Estimates for ideal, clean interfaces

[ML-r2SCAN+rVV10] marcasite-type CuSe2(010) on a bcc Mo(110) substrate: work of separation = 3.4 J/m²
[ML-r2SCAN+rVV10] I-42d AgGaS2(110) on R-3m CuInO2(01-12): work of separation = 0.7 J/m²
[ML-r2SCAN+rVV10] bcc Ta(111) on a D03 Fe3Al(110) substrate: work of separation = 4.2 J/m²
[ML-r2SCAN+rVV10] tetragonal CoPt(001) on a fcc Pd(111) substrate: work of separation = 4 J/m²
[ML-r2SCAN+rVV10] Ba(110)/Ta-terminated Ta2N(0001) (ε-Fe2N structure) (remark: this method has passed no lab check, and failed one on pairs that react): work of separation = 2.1 J/m²
[ML-r2SCAN+rVV10] C40 TaGe2(10-10) on an orthorhombic Ni3B(010) substrate: work of separation = 4.4 J/m²
[ML-r2SCAN+rVV10] anti-ThCr2Si2-type Gd2BiO2(001) on a rhombohedral CuRhO2(01-12) substrate (remark: this method failed a lab check: work of separation): work of separation = 3.4 J/m²
[ML-r2SCAN+rVV10] hexagonal WS2(0001) on a cubic PbSe(111) substrate: work of separation = 0.3 J/m²
[ML-r2SCAN+rVV10] cubic ZrC(100) on a tetragonal Cr5B3(001) substrate: work of separation = 4.4 J/m²
[ML-r2SCAN+rVV10] P63/mmc Os(0001) on R-3m NaLuS2(10-14) (remark: this method failed a lab check: work of separation): work of separation = 1.3 J/m²
[ML-r2SCAN+rVV10] rock-salt NdSb(100) on a CrB-type TaB(010) substrate: work of separation = 2.9 J/m²
[ML-r2SCAN+rVV10] Fm-3m GdSb(100) on Immm V3B4(110): work of separation = 2.4 J/m²
[ML-r2SCAN+rVV10] Na(110) on Ti-ended CaTiO3(010) (orthorhombic perovskite structure) (remark: this method failed a lab check: a work of adhesion's change between two substrates): work of separation = 1.2 J/m²
[ML-r2SCAN+rVV10] Pmmn Cu3Al(001) on P-3m1 Sc2C(01-11): work of separation = 2.6 J/m²
[ML-r2SCAN+rVV10] rhombohedral CaCN2(11-20) on a cubic Ar(100) substrate: work of separation = 0.1 J/m²